Estimated by a model fitted to DFT

ML-estimated HSE06 predicts that the Br-vacancy pair (Br_Si–Va_Si) in 4H-SiC has a binding energy Eb (Br_Si²⁺ + Va_Si⁰ → (Br_Si–Va_Si)²⁺, positive means attraction) of 1.79 eV.

surrogate r2SCAN predicts that diffusion of interstitial Se in ZrO2 (P2_1/c) (monoclinic, +6 charge state) has a migration barrier of 2.6 eV.

estimated HSE06 gives the C-Al pair (C_Al–Al_i) in α-Al2O3 (R-3c) a binding energy Eb (C_Al³⁻ + Al_i⁰ → (C_Al–Al_i)³⁻, positive means attraction) of 6.85 eV.

surrogate HSE06 predicts that the Ta-Ti pair (Ta_Zn–Ti_Zn) in zinc blende ZnSe has a binding energy Eb (Ta_Zn⁺ + Ti_Zn⁰ → (Ta_Zn–Ti_Zn)⁺, positive means attraction) of 0.21 eV.